## BaMnTaN3 (barium manganese tantalum nitride) (space group C2/c, #15), (010) face, from the bulk band edges
ML-HSE06 hybrid DFT results
ionization potential: 3.1 eV

## Sr3Al6Si2O16 (space group P-4n2), (102) surface, from the bulk band edges
ML-r2SCAN meta-GGA results
ionization potential: 6.8 eV